Approximate values from a learned model for real and hypothetical materials (not first-principles results):

When Ca2Cu3CoGe4 in P-4m2 is calculated with ML-r²SCAN, the reflectance (450 nm) is 42.0 %. When Sb2Co in Pnma, #62 is calculated with ML-r²SCAN, the reflectance (450 nm) is 57.9 %.